# Machine-learning estimates for known or invented materials (not simulated directly)

Calculations on a (201)-oriented surface of SrPb3Se4 (Cmmm) with ML-r²SCAN+rVV10 yield a surface energy γ of 0.4 J/m2.
Calculations on the (001) surface of Sc2Ca4Co (I4/mmm) with ML-r²SCAN yield a surface energy γ of 0.5 J/m2.